Values estimated by a neural network for real and hypothetical materials (not calculations)

We ran ML-r2SCAN+rVV10 on Mg₂ICl₃ in P3̄m1, no. 164 and found that its m_e* is 0.39 m0. When Ir₂Al₆Zr₂CaO₂₀ in P1, no. 1 is calculated with ML-DFT-r2SCAN, the enthalpy of formation is -2.65 eV/atom.